Estimates, from a fitted model

# ML-estimated band-gap energy [electronvolts]; ML-estimated shear modulus [GPa]
GaGeSeAs: 1.19, 22.9
GaBi2S4Cl: 1.58, 21.4
cadmium calcium oxide (Cd0.1Ca0.9O) [Fm-3m]: 5.71, 73
CsPb0.77Sn0.23I3: 1.48, 7.2
lithium aluminum gallium germanide (LiAl0.05GaGe0.95): 0.60, 42.5
Rb3Ag9(SbS4)4: 1.98, 11.1
indium gallium phosphide (In0.08Ga0.92P): 2.24, 51
Sm0.8Nd1.2SCl4: 3.84, 22.8